Surrogate-model predictions

β-Si3N4, Re_Si-Y_Si pair; surrogate HSE06 (remark: shallow levels aren't counted); -2/-3 ionization level above the VBM 5.61 eV
bixbyite In2O3, nearest-neighbour pair of one S atom in place of a host O atom and Sn at a site normally held by In; ML-estimated HSE06; energy lowering upon pairing, S_O(+4) + Sn_In(+1) → S_O–Sn_In(+5) -1.43 eV
monoclinic ZrO2, B-on-Zr substitution adjacent to the S_O substitutional defect; ML-estimated HSE06; binding energy evaluated at mid-gap 1.88 eV
wurtzite AlN, Fe on Al's site next to interstitial C; ML-predicted HSE06; stabilization energy of the pair in Fe_Al(0) + C_i(+2) → Fe_Al–C_i(+2) 0.49 eV
SiC (P63mc), F migration by the vacancy mechanism, 4H, on Si's site, paired with a vacancy of Si, charge -1; ML-predicted r2SCAN; migration barrier 5.65 eV
In0.5Ga0.5As, with In and Ga in alternate (001) planes (the real alloy is mostly random), one Cl atom in an interstitial position directly beside Zn substituting for Ga; ML-estimated HSE06; binding energy when E_F lies at the valence band's top 0.58 eV
zinc-blende ZnS, Ti_Zn-V_Zn complex; estimated HSE06; binding energy at E_F = the valence band's top 0.31 eV
YF3, N on interstitial sites in charge state +3, orthorhombic; estimated HSE06; rate-limiting migration barrier 1.07 eV
silicon, nearest-neighbor pair of Se at a Si site and Ag at a Si site; ML-estimated HSE06; Fermi-level-dependent binding energy at the valence band's top 1.08 eV
ZrN (Fm-3m), Sn on the N site paired with a N vacancy, rock-salt; ML-estimated r2SCAN; rate-limiting migration barrier 4.38 eV
bulk hexagonal BN, C-on-N substitution as a nearest neighbour of interstitial Ni; surrogate HSE06 (remark: shallow levels aren't counted); energy of the 0/-1 transition above the valence band top 4.06 eV
α-quartz SiO2, one H atom in an interstitial position paired with Al substituting for Si at nearest-neighbour distance; ML-HSE06; defect-pair binding energy for Al_Si(0) + H_i(+1) → Al_Si–H_i(+1) 0.51 eV
InGaZnO4 (P2/m), nearest-neighbor pair of an O_i interstitial and a vacant In site, an ordered alloy; estimated HSE06 (remark: shallow levels aren't counted); transition level above valence band (-1/-2) 1.76 eV
diamond (C), As occupying one C site immediately neighbouring Ru substituting for C; ML-predicted HSE06 (remark: shallow levels aren't counted); thermodynamic charge transition level (+1/0) from the valence band 2.65 eV
monoclinic hafnia (P2_1/c, No. 14), vacant oxygen site paired with vanadium at an interstitial site; ML-estimated HSE06 hybrid DFT (remark: shallow levels aren't counted); trap level Et − Ev (5+/4+) 1.99 eV
AlAs (F-43m), vanadium migration by the interstitial mechanism, zinc-blende, charge +1; estimated HSE06; migration barrier 1.25 eV
TiO2 (P42/mnm), interstitial F in the +1 charge state, rutile; ML-predicted r2SCAN; diffusion barrier 1.54 eV
β-Ga2O3 (C2/m), W substituting for Ga directly beside an interstitial C atom; ML-HSE06 (remark: shallow levels aren't counted); E(+1/0) − E_VBM 3.5 eV
hexagonal La2O3, Ge on La's site next to Mg on La's site; surrogate HSE06 (remark: shallow levels aren't counted); depth of the 0/-2 level below the CBM 1.79 eV
α-Al2O3, +1 state of the Ni interstitial; ML-estimated r2SCAN; long-range migration barrier 2.05 eV
bulk 2H-WS2, diffusing Sb interstitials [-1]; surrogate r2SCAN; migration barrier 1.07 eV
germanium, nearest-neighbor pair of Te in place of one Ge atom and an Al atom occupying a Ge site; ML-estimated HSE06; binding energy associated with Al_Ge(-1) + Te_Ge(+2) → Al_Ge–Te_Ge(+1) 0.84 eV
zinc-blende BAs, I(i) in the -1 charge state; estimated r2SCAN; migration barrier 1.61 eV
wurtzite GaN (P63mc), Sn_Ga-N_i pair; surrogate HSE06 (remark: shallow levels aren't counted); transition level above valence band (+1/0) 1.79 eV